We used a machine-learned model to estimate what the named method would give for every value below; these are not calculations or measurements. Some random noise has been added.

For the binding energy (positive if they attract) (between neutral defects) of Fe at an interstitial site adjacent to Sc at an interstitial site in cubic indium sesquioxide, ML-estimated HSE06 yields -0.65 eV.
Our ML-estimated HSE06 estimate of the E_bind for neutral defects (> 0 is attractive) for the arsenic–vacancy complex (As_O–V_O) in MgO (Fm-3m, cubic) is 2.8 eV.
The table lists the ML-estimated HSE06 binding energy of the complex (neutral pair from neutral constituents, positive means attraction) for O on P's site next to interstitial Hf in zinc-blende InP (F-43m) as 1.50 eV.
The ML-estimated HSE06 value of the complex binding energy (isolated defects minus complex) for neutral defects for a pair made of a vanadium-on-Mg substitution and a vacant O site in MgO (magnesium oxide) (#225) is about 2.01 eV.
When Sb on Be's site next to interstitial W in wurtzite BeO (P63mc) is treated with ML-estimated HSE06, the E_b for neutral pair from neutral constituents (positive if bound) is -0.02 eV.
The ML-estimated HSE06 number for the binding energy of the complex (positive = bound) for neutral pair from neutral constituents of the Sc_Mo–Na_Mo pair in 2H-molybdenum(IV) sulfide (P6_3/mmc) is 0.3 eV.
In ML-estimated HSE06, the pair binding energy (neutral defects, positive = bound) associated with the vacancy-Zr pair (V$_{Ga}$–Zr$_{Ga}$) in zinc-blende gallium phosphide is 2.1 eV.
With the ML-estimated HSE06 functional, the binding energy of the complex (positive if bound) for neutral pair from neutral constituents for a defect pair of the silver interstitial and an oxygen vacancy defect in anatase titanium dioxide (I4₁/amd, #141) works out to about 1.2 eV.
The ML-estimated HSE06 data give the binding energy Eb (neutral pair from neutral constituents, > 0 is attractive) for Ti on C's site next to interstitial Cu in C (Fd-3m) as 3.12 eV.
The ML-estimated HSE06 data give the binding energy Eb (> 0 is attractive) for neutral pair from neutral constituents for a zirconium–palladium defect pair (Zr_Ge–Pd_Ge) in α-quartz GeO2 (P3_121) as 1.4 eV.
Result for the (Sc_Be + Va_O) complex in bromellite (beryllium oxide), ML-estimated HSE06 level, E_bind (neutral pair from neutral constituents, positive = bound): -0.6 eV.
The ML-estimated HSE06 number for the pair binding energy for neutral pair from neutral constituents (energy cost of separating the pair) of an O vacancy defect neighboring a substitutional Zr impurity at the Zn site in monoclinic IGZO (P2/m, an ordered alloy) is -0.4 eV.
The ML-estimated HSE06 data give the binding energy of the complex for neutral pair from neutral constituents (positive if bound) for a pair made of an arsenic substitutional on oxygen and an oxygen-site vacancy in magnesium oxide as 2.8 eV.
In the case of gold substituting for zinc neighboring antimony substituting for zinc in OZn, the binding energy (positive if they attract) (between neutral defects) from ML-estimated HSE06 is about 2.8 eV.
When Ta in an interstitial position paired with substitutional Re on the Sr site (Taᵢ–Re_Sr) in tetragonal SrTiO₃ is treated with ML-estimated HSE06, the binding energy Eb for neutral pair from neutral constituents (isolated defects minus complex) is 5.6 eV.
